# Predictions of a model fitted to DFT for possibly hypothetical materials

| Formula | Space group | System | Theory | Remark | Result |
|---|---|---|---|---|---|
| Al2SiO5 | P-1 | Al on Si's site | ML-DD-RSH-CAM | further charges may be stable | (+/0) charge transition level above the VBM 1.25 eV |
| TiN(001) coating on NbC(001) | - | - | ML-r2SCAN+rVV10 | this method failed a lab check | work of interfacial separation per unit area 1.32 J m-2 |
| amorphous Ge7Sb31Te62 | - | - | ML-r2SCAN+rVV10 | a learned potential made the glass | modulus of elasticity 20.8 GPa |
| CeCuSi (cerium copper silicide) | P63/mmc | - | ML-r²SCAN | - | estimated E_gap 0.00 eV |